| Crystal | Symmetry | Functional | Effective mass of holes [m_0] |
|---|---|---|---|
| Ti3InBiS9O2 | Cc | ML-r2SCAN+rVV10 | 2.2 |